## Sr2Ca2SbAsH2 [Cmcm, No. 63], (100) face, from the bulk band edges
ML-r²SCAN results
valence band maximum below the vacuum level: 3.3 eV

## InF3 [R-3c], Sr on In's site
ML-r2SCAN with HSE06 band edges results
remark: further charges may be stable
(+/0) level relative to the valence band maximum: 1.3 eV

## Zr2Te3 [C2/m, No. 12]
ML-vdW-DF-cx results
estimated E_gap: 0.0 eV

## Y6TeO12 [R-3, No. 148], Mg dopant on an Y site (MgY), in the growth limit that most favours this defect
ML-r2SCAN with HSE06 band edges results
remark: further charges may be stable
formation energy with the Fermi level at midgap: 0.9 eV

## Cu6TaNbS8 [P-4m2, No. 115]
ML-r2SCAN+rVV10 results
average LTC at room temperature excluding isotope scattering, from r2SCAN Boltzmann transport calculations: 5 W/mK

## gallium arsenide (110) grown on scandium(III) sulfide (001)
ML-r2SCAN+rVV10 with HSE06 band edges results
valence band offset (GaAs relative to Sc2S3): 1.3 eV

## Ba2Ru2Cu4P5 [P4/mmm, No. 123], (001) face
ML-r²SCAN results
work function: 1.4 eV

## Mg5Pb3 [P63/mcm, No. 193], (10-12) face
ML-r²SCAN results
surface energy γ: 0.5 J m⁻²

## RhAl5 [P6322, No. 182], neutral Al vacancy (VAl), Al-rich
ML-r²SCAN results
E_form: 0.9 eV

## Sr6CrInTc2F6 [P-1]
ML-r2SCAN+U and HSE06 results
static dielectric constant: 16

## melt-quenched amorphous Si0.63Zr0.37O1.172N0.552
ML-r2SCAN+rVV10 results
remark: a learned potential made the glass
material density: 3.7 g cm⁻³

## CaEr2O4 [P63, No. 173], neutral O vacancy (VO), O-rich
ML-r²SCAN results
E_form: 6.9 eV

## Na0.5K0.5TaO3–La0.5Y0.5Al0.75Sc0.25O3 heterointerface, pseudomorphic on SrTiO3(001)
an ML model of a dielectric-dependent hybrid with spin–orbit coupling results
remark: this method failed a lab check
valence band offset (K0.5Na0.5TaO3 relative to La0.5Y0.5Al0.75Sc0.25O3): -0.1 eV

## PbSe (2L)
ML-r2SCAN+rVV10 results
remark: this method failed a lab check
energy per unit area required to separate the layers: 0.36 J m⁻²

## vanadium(III) oxyfluoride [Fdd2, No. 43]
ML-r2SCAN+U results
estimated E_gap: 1.0 eV

## film of tantalum disilicide on diamond(001)
ML-r²SCAN results
interface energy: 4.4 J m⁻²

## SrMgF4 [Cmc21], F vacancy
ML-HSE results
remark: further charges may be stable
(0/-) level relative to the valence band maximum: 8.1 eV

## NH4MgCl3 [P1]
ML-r2SCAN+U+rVV10 results
effective mass of electrons: 0.4 mₑ

## K2CuBi [Cmcm, No. 63]
ML-HSE results
high-frequency dielectric constant ε∞: 7.1

## melt-quenched amorphous 32.5Nb2O5–26.2La2O3–41.3HfO2 (mol%)
ML-r2SCAN with HSE06's shift results
remark: a learned potential made the glass; this method failed a lab check
estimated Tauc gap: 4.5 eV

## melt-quenched amorphous Si82C13H5 (ρ = 2.503 g/cm³)
ML-r2SCAN+rVV10 results
remark: a learned potential made the glass
modulus of elasticity: 138 GPa

## Ca2PdCuP2 [P-6m2, No. 187]
ML-r²SCAN results
bulk elastic modulus: 83 GPa

## BaAgO(AsO4) [P-1, No. 2]
ML-r²SCAN results
shear modulus of elasticity: 20 GPa

## Y2SiAs2 [Pmmn]
ML-GGA-PBEsol results
bulk elastic modulus: 84 GPa

## melt-quenched amorphous Si0.61Hf0.39O0.839N0.774
ML-r²SCAN results
remark: a learned potential made the glass
static k value: 12

## DyRuGeSi [P21/m, No. 11], (21-1) face
ML-r²SCAN results
work function: 4.2 eV

## BaSrCaIrO5 [P2/c, No. 13]
ML-r²SCAN results
bulk elastic modulus: 113 GPa

## CaMg15Sc8C14 [Cmc21, No. 36]
ML-HSE results
high-frequency dielectric constant ε∞: 9

## Mg2Te3O8 [P63mc, No. 186], O vacancy (VO)
ML-HSE results
remark: further charges may be stable
(0/-) level relative to the valence band maximum: 3.6 eV

## lutetium hafnate [C2/m, No. 12], Ni in an interstitial position (Ni_i)
an ML model of the study of a defect (r2SCAN, against HSE06's band edges) results
remark: further charges may be stable
mid-gap defect formation energy in the most favourable chemical-potential limit: 1.6 eV

## Mg4ZrP4 [P-1], (010) surface
ML-r²SCAN results
valence band maximum below the vacuum level: 4.9 eV

## La8Fe [Fmmm]
ML-r²SCAN results
electrical resistivity at 300 K: 151 micro-ohm cm